cadmium germanium phosphide (I-42d), Cd-site In (In_Cd), under the most favorable growth conditions for the defect
functional: ML-r2SCAN with HSE06 band edges
remark: further charges may be stable
formation energy with Fermi level in mid gap: 0.2 eV

MgZnSe2 (Pmn2_1), Zn-site Co (Co_Zn)
functional: an ML model of the study of a defect (r2SCAN+rVV10, against HSE06's band edges, with one trapped carrier's self-interaction removed)
remark: further charges may be stable
defect's formation energy in mid-gap, under the growth that favours it: 0.1 eV

SrGa2Si2O8 (C2/c), Tb on Sr's site, in the growth that favours it most
functional: ML-r2SCAN with HSE06 band edges
remark: further charges may be stable
formation energy with Fermi level in mid gap: 0.4 eV

magnesium metastannate (Cmcm), Mg-site Al (Al_Mg)
functional: an ML model of the study of a defect (r2SCAN, against HSE06's band edges)
remark: further charges may be stable
defect's formation energy in mid-gap, under the growth that favours it: -0.2 eV

4M-yttrium fluoroselenide, Y-site Zr (Zr_Y), under the most favorable growth conditions for the defect
functional: ML-r2SCAN with HSE06 band edges
remark: further charges may be stable
formation energy with Fermi level in mid gap: 0.1 eV

CsLaTe2 (R-3m), Cs-site vacancy (V_Cs), under the most favorable growth conditions for the defect
functional: ML-r2SCAN+rVV10 with HSE06 band edges
remark: further charges may be stable
formation energy with Fermi level in mid gap: 0.3 eV

boron carbide (Cm), B-site Pd (Pd_B)
functional: an ML model of the study of a defect (r2SCAN, against HSE06's band edges)
remark: further charges may be stable
defect's formation energy in mid-gap, under the growth that favours it: 4.3 eV

Cd2SiO4 (P3m1), interstitial Si, in the growth that favours it most
functional: ML-r2SCAN with HSE06 band edges
remark: further charges may be stable
formation energy with Fermi level in mid gap: 1.0 eV

Ag3InGa2S6 (I-4), S-site vacancy (V_S), under the most favorable growth conditions for the defect
functional: ML-r2SCAN+rVV10 with HSE06 band edges
remark: further charges may be stable
formation energy with Fermi level in mid gap: 1.6 eV

magnesium orthogermanate (Imma), Mg-site Al (Al_Mg), under the most favorable growth conditions for the defect
functional: ML-r2SCAN with HSE06 band edges
remark: further charges may be stable
formation energy with Fermi level in mid gap: -0.8 eV

Cd3ZnS4 (P-43m), Cd-site Li (Li_Cd), under the most favorable growth conditions for the defect
functional: ML-r2SCAN with HSE06 band edges
remark: further charges may be stable
formation energy with Fermi level in mid gap: 0.3 eV

Li3Y2ScSe6 (C2/m), Y-site Zr (Zr_Y), under the most favorable growth conditions for the defect
functional: ML-r2SCAN with HSE06 band edges
remark: further charges may be stable
formation energy with Fermi level in mid gap: -0.4 eV

magnesium metagermanate (R3c), O-site N (N_O), under the most favorable growth conditions for the defect
functional: ML-r2SCAN with HSE06 band edges
remark: further charges may be stable
formation energy with Fermi level in mid gap: 3.1 eV

Sr2NbN3 (C2/c), H interstitial (H_i), under the most favorable growth conditions for the defect
functional: ML-r2SCAN with HSE06 band edges
remark: further charges may be stable
formation energy with Fermi level in mid gap: 0.6 eV

MnP4 (Cc), S on P's site, in the growth that favours it most
functional: ML-r2SCAN with HSE06 band edges
remark: further charges may be stable
formation energy with Fermi level in mid gap: 1.1 eV

Fr2NaYCl6 (Fm-3m), Y-site vacancy (V_Y), under the most favorable growth conditions for the defect
functional: ML-r2SCAN+rVV10 with HSE06 band edges
remark: further charges may be stable
formation energy with Fermi level in mid gap: 1.2 eV

Ga4As3P (P-43m), Ga-site Fe (Fe_Ga)
functional: an ML model of the study of a defect (r2SCAN, against HSE06's band edges)
remark: further charges may be stable
defect's formation energy in mid-gap, under the growth that favours it: 1.2 eV

BiSb7Te12 (C2/m), Bi-site Sn (Sn_Bi), under the most favorable growth conditions for the defect
functional: ML-r2SCAN+rVV10 with HSE06 band edges
remark: further charges may be stable
formation energy with Fermi level in mid gap: -0.3 eV

CaIr2P2 (P3221), Pt on P's site, in the growth that favours it most
functional: ML-r2SCAN with HSE06 band edges
remark: further charges may be stable
formation energy with Fermi level in mid gap: 2.0 eV

MgCdSe2 (P-4m2), antisite Mg on the Cd sublattice (Mg_Cd), under the most favorable growth conditions for the defect
functional: ML-r2SCAN with HSE06 band edges
remark: further charges may be stable
formation energy with Fermi level in mid gap: 0.0 eV

strontium yttrium oxide (Cmcm), Y-site Mg (Mg_Y), under the most favorable growth conditions for the defect
functional: ML-r2SCAN with HSE06 band edges
remark: further charges may be stable
formation energy with Fermi level in mid gap: 0.6 eV

BaAg2SiSe4 (I222), Si-site Al (Al_Si), under the most favorable growth conditions for the defect
functional: ML-r2SCAN with HSE06 band edges
remark: further charges may be stable
formation energy with Fermi level in mid gap: -0.8 eV

Ag3SbS4 (Pmn21), interstitial Mg
functional: an ML model of the study of a defect (r2SCAN, against HSE06's band edges)
remark: further charges may be stable
defect's formation energy in mid-gap, under the growth that favours it: 1.7 eV

CsK3Cd2Sn2 (Pm), Cd-site vacancy (V_Cd), under the most favorable growth conditions for the defect
functional: ML-r2SCAN with HSE06 band edges
remark: further charges may be stable
formation energy with Fermi level in mid gap: 0.8 eV